Estimated by a model fitted to DFT

Compound  Method  Remark  Ideal work of separation [J/m^2]
monoclinic Cu6Sn5 (100)/cubic Na (110) stack  estimated r2SCAN+rVV10  -  1.24
hexagonal Nb4AlC3 (0001)/cubic Rb2Se (110) stack  estimated r2SCAN+rVV10  this method failed a lab check: work of separation  1.03